A fitted model's guesses for real and hypothetical materials (not calculations):

| Crystal | Theory | Remark | Ev(first layer) - Ev(second layer) [eV] |
|---|---|---|---|
| Ba0.5Ca0.5Hf0.25Sn0.75O3–calcium stannate heterointerface, pseudomorphic on KTaO3(001) | an ML model of a dielectric-dependent hybrid + spin-orbit coupling | this method failed a lab check | 0.08 |
| strontium stannate–sodium antimonate heterointerface, pseudomorphic on YScO3(001) | an ML model of a dielectric-dependent hybrid + spin-orbit coupling | this method failed a lab check | 0.02 |